Output of a DFT surrogate for materials that may not exist.

1. (001)-oriented Pt3Be2Zn surface (space group P4/mmm, tetragonal): ML-r2SCAN meta-GGA vacuum work function 3.89 eV